Al<sub>2</sub>GaAg<sub>2</sub>LiO<sub>6</sub> (R-3m) (evaluated at temperature T = 300 K) was studied in ML-r²SCAN, where its lattice contribution to the thermal diffusivity equals 8.4 mm²/s.
Within ML-r²SCAN+rVV10, Nd6HfSiAg2Se14 (P63) (at 300 K) is found to have a lattice contribution to the thermal diffusivity of 0.70 mm²/s.